- orthorhombic Cs2K4B2Au2O7 in Pnma: ML-r²SCAN ΔHf -1.81 eV atom⁻¹